Machine-learning estimates, not calculations

When a vacancy of Ga next to interstitial Cu in beta-Ga2O3 (C2/m) is calculated with ML-estimated DFT-HSE06, the Eb for Fermi energy at mid-gap (> 0 is attractive) is 3.78 eV.
When P on the C site adjacent to interstitial Li (P_C–Li_i) in 4H-carborundum (No. 186) is calculated with surrogate DFT-HSE06, the Eb for neutral defects (> 0 is attractive) is 0.97 eV.
We ran ML-DFT-HSE06 on Be on the Si site adjacent to Mg on the Hf site (BeSi–MgHf) in hafnon (hafnium orthosilicate) and found that its Eb for Fermi energy at mid-gap (> 0 is attractive) is -1.53 eV.
When Be on the Si site adjacent to interstitial O (Be_Si–O_i) in quartz (silicon dioxide) (No. 154) is calculated with ML-DFT-HSE06 (remark: shallow levels aren't counted), the transition level ε(−/2−) measured from the VBM is 4.53 eV.
When Se on the O site adjacent to Ti on the In site (SeO–TiIn) in bixbyite indium sesquioxide is calculated with ML-DFT-HSE06, the Eb for (Se_O-Ti_In)^{•••} formed from Se_O^{••} + Ti_In^{•} (> 0 is attractive) is -0.29 eV.
When H_i migration in orthorhombic nickel monosilicide is calculated with estimated DFT-r2SCAN, the migration barrier is 0.57 eV.
We ran surrogate DFT-HSE06 on As on Ge's site next to Fe on Ge's site in rutile GeO2 (P42/mnm) and found that its Eb for neutral defects (> 0 is attractive) is 2.98 eV.
We ran surrogate DFT-HSE06 on a lattice vacancy adjacent to interstitial N (V_Ge–N_i) in diamond-cubic germanium (No. 227) (remark: shallow levels aren't counted) and found that its transition level ε(−/2−) measured from the VBM is 0.64 eV.
When I on the F site adjacent to N on the F site (IF–NF) in α-calcium difluoride is calculated with ML-DFT-HSE06 (remark: shallow levels aren't counted), the transition level ε(−/2−) measured from the VBM is 5.58 eV.
We ran ML-DFT-HSE06 on Be on B's site next to interstitial F in BN (F-43m) (remark: shallow levels aren't counted) and found that its transition level ε(0/−) measured from the VBM is 2.23 eV.
We ran estimated DFT-HSE06 on Mo on C's site next to P on C's site in C (Fd-3m) and found that its Eb for (Mo_C-P_C)′′ formed from Mo_C′ + P_C^{×} + e⁻ (> 0 is attractive) is 2.22 eV.
When C on the Hf site adjacent to interstitial F (C_Hf–F_i) in m-hafnium dioxide is calculated with ML-predicted DFT-HSE06, the Eb for (C_Hf-F_i)^{×} formed from C_Hf^{×} + F_i^{×} (> 0 is attractive) is 1.22 eV.
We ran estimated DFT-HSE06 on Se on the N site adjacent to interstitial Be (Se_N–Be_i) in wurtzite aluminium nitride (No. 186) and found that its Eb for neutral defects (> 0 is attractive) is 0.61 eV.
We ran ML-DFT-HSE06 on F on the O site adjacent to interstitial Li (F_O–Li_i) in A-lanthanum(III) oxide (remark: shallow levels aren't counted) and found that its transition level ε(2+/0) measured from the VBM is 4.75 eV.
When Al on the Zr site adjacent to interstitial N (Al_Zr–N_i) in monoclinic zirconium oxide (No. 14) is calculated with ML-predicted DFT-HSE06 (remark: shallow levels aren't counted), the transition level ε(2+/+) measured from the VBM is 1.67 eV.
When interstitial Cu adjacent to interstitial Cu (Cu_i–Cu_i) in zinc-blende ZnSe (No. 216) is calculated with ML-predicted DFT-HSE06, the Eb for (Cu_i-Cu_i)^{×} formed from Cu_i′ + Cu_i^{•} (> 0 is attractive) is 0.99 eV.
We ran ML-predicted DFT-r2SCAN on diffusion of Ga-site Cd via Ga vacancies in wurtzite gallium(III) nitride (4- charge state) and found that its migration barrier is 2.17 eV.
We ran estimated DFT-HSE06 on O on the Si site adjacent to interstitial O (O_Si–O_i) in zinc-blende Si0.5Ge0.5 (an ordered alloy) (remark: shallow levels aren't counted) and found that its transition level ε(2+/+) measured from the VBM is 0.14 eV.
We ran ML-DFT-HSE06 on Te on O's site next to interstitial Li in θ-Al2O3 (C2/m) (remark: shallow levels aren't counted) and found that its transition level ε(4+/3+) measured from the VBM is 0.2 eV.
We ran ML-estimated DFT-HSE06 on Ti on Zn's site next to interstitial Cl in wurtzite ZnO (P63mc) (remark: shallow levels aren't counted) and found that its transition level ε(2+/+) measured from the VBM is 2.09 eV.
We ran ML-estimated DFT-HSE06 on Pt at a substitutional site adjacent to interstitial Cr (Pt_Si–Cr_i) in diamond cubic elemental silicon (No. 227) and found that its Eb for neutral defects (> 0 is attractive) is 1.62 eV.
When Cr_i migration in wurtzite beryllia (3+ charge state) is calculated with estimated DFT-r2SCAN, the migration barrier is 2.05 eV.
When Sr on the Si site adjacent to interstitial Cu (Sr_Si–Cu_i) in sinoite (disilicon dinitride oxide) is calculated with surrogate DFT-HSE06, the Eb for Fermi energy at the valence band edge (> 0 is attractive) is -0.13 eV.
When Li on the Ga site adjacent to Mg on the Ga site (LiGa–MgGa) in indium gallium zinc oxide (InGaZnO4) (No. 10) (an ordered alloy) is calculated with ML-predicted DFT-HSE06, the Eb for (Li_Ga-Mg_Ga)^{•} formed from Li_Ga^{•} + Mg_Ga^{×} (> 0 is attractive) is 0.75 eV.